ML estimates for materials that may not exist.

* Ag8MnGa7Te16 [I-4]: ML-HSEsol predicted band-gap energy 0.0 eV
* La$_3$Al$_5$ZrO$_{14}$ [R$\bar{3}$c]: ML-r²SCAN ε$_{inf}$ 4.0
* (10$\bar{1}$2) HfRhGe surface [P6$_3$/mmc]: ML-r²SCAN E$_{surf}$ 1.5 J/m^2
* CsNaMg2As2 [P4/mnc]: ML-r2SCAN+rVV10 effective mass of electrons 0.25 m_0
* Li$_3$Cu$_2$Al$_5$S$_{10}$ [Pna2$_1$]: ML-DD-RSH-CAM with spin-orbit coupling predicted band-gap energy 4.9 eV
* (100) K$_3$NaMg$_2$Si$_2$O$_8$ surface [Pca2$_1$]: ML-r2SCAN+rVV10 E$_{surf}$ 1.0 J/m^2
* Zn$_8$Co$_9$Sn$_5$Pd$_3$ [P$\bar{3}$m1]: ML-r²SCAN room-temperature resistivity 22 μΩ·cm
* In$_{0.5625}$Ga$_{0.4375}$As$_{0.0625}$Sb$_{0.9375}$/In$_{0.3125}$Ga$_{0.6875}$As$_{0.125}$Sb$_{0.875}$ heterojunction, coherently strained to (001)-oriented InP: ML-HSE06 + spin-orbit coupling (remark: this method failed a lab check) valence band offset of In$_{0.5625}$Ga$_{0.4375}$As$_{0.0625}$Sb$_{0.9375}$ with respect to In$_{0.3125}$Ga$_{0.6875}$As$_{0.125}$Sb$_{0.875}$ 0.1 eV
* a-Si$_{0.94}$Mg$_{0.06}$O$_x$N$_y$ (N/(N+O) = 0.35): an ML model of a learned potential density ρ 2.6 g cm⁻³
* Ta$_2$NbS$_2$Se$_4$ [Cmc2$_1$]: ML-HSE06 predicted band-gap energy 0.0 eV
* SnO2 [Pca21], (010) surface: an ML model of the study of adsorption in HSE06+D4 (starting from r2SCAN's structures) ΔE$_{ads}$ of F (HSE06-D4) 1.0 eV
* a-Si$_{28}$Te$_{72}$: ML-r2SCAN+D3 (remark: a learned potential made the glass) formation energy per atom 0.0 eV atom⁻¹
* LaBi7Si8O28 [C2], Pm on Bi's site, in the growth that favours it most: ML-r2SCAN with HSE06 band edges (remark: further charges may be stable) formation energy with the Fermi level at midgap 0.0 eV
* Sr$_2$Ca$_4$Ge$_6$Ir$_7$Rh [P$\bar{4}$m2]: ML-r²SCAN intraband plasma frequency 2.9 eV
* UGa$_2$In [Fm$\bar{3}$m]: ML-PBEsol room-temperature resistivity 28 μΩ·cm
* (001) Sr$_3$Au$_2$Sc$_2$O$_5$S$_2$ surface [I4/mmm], from the bulk band edges: ML-r²SCAN VBM depth below vacuum 5.6 eV